# Properties predicted by machine learning for real and hypothetical materials (not calculations)

ML-DFT (r2SCAN) run on Sr3Sc2WO9 [P-3m1] finished: hole Fröhlich coupling constant = 4.1
ML-DFT (r2SCAN) run on Ra3(PO4)2 [R-3m] finished: hole Fröhlich coupling constant = 9.9
ML-DFT (r2SCAN) run on Rb4MoO2N2 [P-1] finished: hole Fröhlich coupling constant = 10.8
ML-DFT (r2SCAN) run on ZnErAlO4 [Cmcm] finished: hole Fröhlich coupling constant = 4.1
ML-DFT (r2SCAN) run on Ca2TaN3 [Cmc21] finished: hole Fröhlich coupling constant = 2.75
ML-DFT (r2SCAN) run on Ca5Bi2B2PbO15 [P3m1] finished: hole Fröhlich coupling constant = 6.5
ML-DFT (r2SCAN) run on Sm2O3 [P-3m1] finished: hole Fröhlich coupling constant = 3.2
ML-DFT (r2SCAN) run on BaNiI2S2F2 [P4mm] finished: hole Fröhlich coupling constant = 2.85
ML-r2SCAN+rVV10 and r2SCAN run on α-NaFeO2-type KErSe2 finished: hole Fröhlich coupling constant = 1.94
ML-DFT (r2SCAN) run on K2CdH4 [Pnma] finished: hole Fröhlich coupling constant = 5.7
ML-DFT (r2SCAN) run on Ba2MgSi2O7 (barium magnesium disilicate) [P-421m] finished: hole Fröhlich coupling constant = 9.3
ML-DFT (r2SCAN) run on AgSn2PS4 [I-42m] finished: hole Fröhlich coupling constant = 1.30
ML-DFT (r2SCAN) run on Cu2HgGeS4 [I-42m] finished: hole Fröhlich coupling constant = 0.52
ML-DFT (r2SCAN) run on spinel CdRh2O4 finished: hole Fröhlich coupling constant = 1.37
ML-DFT (r2SCAN) run on SrGaSi5O2N7 [P1] finished: hole Fröhlich coupling constant = 5.8
ML-DFT (r2SCAN) run on CaBiO2I [P21/m] finished: hole Fröhlich coupling constant = 3.6
ML-DFT (r2SCAN) run on CaLaAgSeS2 [Imm2] finished: hole Fröhlich coupling constant = 1.84
ML-r2SCAN+rVV10 and r2SCAN run on TiGa4Pd3S3 [P63mc] finished: hole Fröhlich coupling constant = 0.52
ML-DFT (r2SCAN) run on SrNb4O11 [P6322] finished: hole Fröhlich coupling constant = 4.3
ML-DFT (r2SCAN) run on CeTh2TiO8 [Pc] finished: hole Fröhlich coupling constant = 3.7
ML-DFT (r2SCAN) run on NaInO2 (sodium indate) [R-3m] finished: hole Fröhlich coupling constant = 4.6
ML-r2SCAN+rVV10 and r2SCAN run on Ag3TaSe4 [P-43m] finished: hole Fröhlich coupling constant = 0.259
ML-DFT (r2SCAN) run on AlSnF7 [P21] finished: hole Fröhlich coupling constant = 14.8
ML-DFT (r2SCAN) run on Zr2SiN4 [P21/m] finished: hole Fröhlich coupling constant = 1.45